According to ML-r2SCAN with HSE06 band edges, a Co atom occupying an Al lattice site (Co$_\text{Al}$) in 3C-AlN (growth conditions giving the lowest defect formation energy) (remark: further charges may be stable) has a formation energy with Fermi level in mid gap of 2.37 eV.
According to ML-r2SCAN+rVV10 with HSE06 band edges, a Cl atom occupying a Se lattice site (Cl$_\text{Se}$) in PoTeSe (space group P3m1) (growth conditions giving the lowest defect formation energy) (remark: further charges may be stable) has a formation energy with Fermi level in mid gap of 0.16 eV.
At the ML model of the study of a defect (r2SCAN, against HSE06's band edges) level, a Pd interstitial (Pd$_\text{i}$) in Ta$_3$YN$_6$ (space group P2$_1$/m) (remark: further charges may be stable) shows a defect's formation energy in mid-gap, under the growth that favours it of 3.49 eV.
At the ML-r2SCAN with HSE06 band edges level, a Fe atom occupying a Ni lattice site (Fe$_\text{Ni}$) in CaNi$_2$P$_2$O$_8$ (space group C2/c) (growth conditions giving the lowest defect formation energy) (remark: further charges may be stable) shows a formation energy with Fermi level in mid gap of 0.63 eV.
According to ML-r2SCAN+rVV10 with HSE06 band edges, a Te-on-Cd antisite (Te$_\text{Cd}$) in ordered CdTe$_{0.5}$Se$_{0.5}$ (space group Cm) (growth conditions giving the lowest defect formation energy) (remark: further charges may be stable) has a formation energy with Fermi level in mid gap of 1.62 eV.
At the ML-r2SCAN with HSE06 band edges level, Bi on Si's site in Si (space group Fd-3m) (in the growth that favours it most) (remark: further charges may be stable) shows a formation energy with Fermi level in mid gap of 1.39 eV.
At the ML-r2SCAN with HSE06 band edges level, a N atom occupying an O lattice site (N$_\text{O}$) in GeTe$_2$O$_6$ (space group P2$_1$/c) (growth conditions giving the lowest defect formation energy) (remark: further charges may be stable) shows a formation energy with Fermi level in mid gap of 3.45 eV.
At the ML-r2SCAN with HSE06 band edges level, a Zr atom occupying a Ce lattice site (Zr$_\text{Ce}$) in CeO$_2$ (space group Fm-3m) (growth conditions giving the lowest defect formation energy) (remark: further charges may be stable) shows a formation energy with Fermi level in mid gap of 0.53 eV.
According to ML-r2SCAN with HSE06 band edges, interstitial Au (Au$_\text{i}$) in CrAuSe$_2$ (space group R-3m) (growth conditions giving the lowest defect formation energy) (remark: further charges may be stable) has a formation energy with Fermi level in mid gap of 1.56 eV.
According to ML-r2SCAN with HSE06 band edges, a C atom occupying a P lattice site (C$_\text{P}$) in Be$_2$Ge$_2$As$_3$P (space group C2) (growth conditions giving the lowest defect formation energy) (remark: further charges may be stable) has a formation energy with Fermi level in mid gap of 1.71 eV.
According to ML-r2SCAN with HSE06 band edges, a Mn monovacancy (V$_\text{Mn}$) in MnSrO$_3$ (space group Pnma) (growth conditions giving the lowest defect formation energy) (remark: further charges may be stable) has a formation energy with Fermi level in mid gap of 5.15 eV.
According to ML-r2SCAN with HSE06 band edges, a S atom occupying an As lattice site (S$_\text{As}$) in Al$_3$AgAs$_2$Se$_2$ (space group P-4m2) (growth conditions giving the lowest defect formation energy) (remark: further charges may be stable) has a formation energy with Fermi level in mid gap of 1.00 eV.
According to an ML model of the study of a defect (r2SCAN, against HSE06's band edges), a C atom occupying a S lattice site (C$_\text{S}$) in LuKSiS$_4$ (space group P1) (remark: further charges may be stable) has a defect's formation energy in mid-gap, under the growth that favours it of 3.66 eV.
According to an ML model of the study of a defect (r2SCAN, against HSE06's band edges), an Al atom occupying an In lattice site (Al$_\text{In}$) in SnIn$_2$ZnO$_6$ (space group R3) (remark: further charges may be stable) has a defect's formation energy in mid-gap, under the growth that favours it of 0.63 eV.
At the ML-r2SCAN with HSE06 band edges level, a Zn atom occupying a Cu lattice site (Zn$_\text{Cu}$) in CuLaOS (space group P4/nmm) (growth conditions giving the lowest defect formation energy) (remark: further charges may be stable) shows a formation energy with Fermi level in mid gap of 1.31 eV.
According to ML-r2SCAN with HSE06 band edges, Nb on Mo's site in In2MoO6 (space group P42/mnm) (in the growth that favours it most) (remark: further charges may be stable) has a formation energy with Fermi level in mid gap of 1.69 eV.
At the ML-r2SCAN+rVV10 with HSE06 band edges level, a Na interstitial (Na$_\text{i}$) in ordered WSe$_{0.5}$S$_{1.5}$ (space group Pm) (growth conditions giving the lowest defect formation energy) (remark: further charges may be stable) shows a formation energy with Fermi level in mid gap of 2.04 eV.
At the ML-r2SCAN with HSE06 band edges level, an In atom occupying a Ti lattice site (In$_\text{Ti}$) in Ti$_2$Sc$_2$Y$_2$Se$_3$O$_7$ (space group I4$_1$/amd) (growth conditions giving the lowest defect formation energy) (remark: further charges may be stable) shows a formation energy with Fermi level in mid gap of 0.89 eV.
At the ML model of the study of a defect (r2SCAN, against HSE06's band edges) level, an O monovacancy (V$_\text{O}$) in Bi$_3$LiO$_4$Br$_2$ (space group Amm2) (remark: further charges may be stable) shows a defect's formation energy in mid-gap, under the growth that favours it of 0.25 eV.
According to ML-r2SCAN with HSE06 band edges, a K atom occupying a Ba lattice site (K$_\text{Ba}$) in Sn$_3$Ba$_2$O$_8$ (space group C2/m) (growth conditions giving the lowest defect formation energy) (remark: further charges may be stable) has a formation energy with Fermi level in mid gap of 0.69 eV.
At the ML-r2SCAN with HSE06 band edges level, a Li atom occupying a Ca lattice site (Li$_\text{Ca}$) in Ti$_3$Ca$_4$O$_{10}$ (space group Fmm2) (growth conditions giving the lowest defect formation energy) (remark: further charges may be stable) shows a formation energy with Fermi level in mid gap of 0.71 eV.
According to ML-r2SCAN+rVV10 with HSE06 band edges, a P atom occupying a Te lattice site (P$_\text{Te}$) in AgScSrTe$_3$ (space group P2$_1$/m) (growth conditions giving the lowest defect formation energy) (remark: further charges may be stable) has a formation energy with Fermi level in mid gap of 0.77 eV.
At the ML-r2SCAN with HSE06 band edges level, a Si atom occupying an Al lattice site (Si$_\text{Al}$) in Al$_2$Ag$_2$SeS$_3$ (space group C2) (growth conditions giving the lowest defect formation energy) (remark: further charges may be stable) shows a formation energy with Fermi level in mid gap of 0.55 eV.
At the ML-r2SCAN with HSE06 band edges level, an Ag atom occupying an In lattice site (Ag$_\text{In}$) in ScInO$_3$ (space group Ibca) (growth conditions giving the lowest defect formation energy) (remark: further charges may be stable) shows a formation energy with Fermi level in mid gap of 2.04 eV.
At the ML-r2SCAN with HSE06 band edges level, a Sb atom occupying a Ge lattice site (Sb$_\text{Ge}$) in ordered Ge$_{0.5}$Si$_{0.5}$ (space group F-43m) (growth conditions giving the lowest defect formation energy) (remark: further charges may be stable) shows a formation energy with Fermi level in mid gap of 0.84 eV.
At the ML model of the study of a defect (r2SCAN, against HSE06's band edges, with one trapped carrier's self-interaction removed) level, interstitial H in HfZr3O8 (space group P-1) (remark: further charges may be stable) shows a defect's formation energy in mid-gap, under the growth that favours it of 0.83 eV.
According to ML-r2SCAN with HSE06 band edges, interstitial H in HoTaO4 (space group C2/c) (in the growth that favours it most) (remark: further charges may be stable) has a formation energy with Fermi level in mid gap of 1.00 eV.
At the ML-r2SCAN+rVV10 with HSE06 band edges level, a Ga monovacancy (V$_\text{Ga}$) in Cr$_5$GaS$_8$ (space group Cm) (growth conditions giving the lowest defect formation energy) (remark: further charges may be stable) shows a formation energy with Fermi level in mid gap of 0.22 eV.
At the ML-r2SCAN with HSE06 band edges level, a Sn atom occupying a Bi lattice site (Sn$_\text{Bi}$) in VMgBiO$_5$ (space group P2$_1$/c) (growth conditions giving the lowest defect formation energy) (remark: further charges may be stable) shows a formation energy with Fermi level in mid gap of 1.28 eV.
At the ML-r2SCAN+rVV10 with HSE06 band edges level, Li on Mg's site in MgTe (space group P63mc) (in the growth that favours it most) (remark: further charges may be stable) shows a formation energy with Fermi level in mid gap of 0.13 eV.
At the ML model of the study of a defect (r2SCAN, against HSE06's band edges) level, a Sb atom occupying a Se lattice site (Sb$_\text{Se}$) in MgCu$_2$SiSe$_3$S (space group Cm) (remark: further charges may be stable) shows a defect's formation energy in mid-gap, under the growth that favours it of 1.55 eV.
According to ML-r2SCAN+rVV10 with HSE06 band edges, a Cd monovacancy (V$_\text{Cd}$) in CdSiS$_3$ (space group Pc) (growth conditions giving the lowest defect formation energy) (remark: further charges may be stable) has a formation energy with Fermi level in mid gap of 0.74 eV.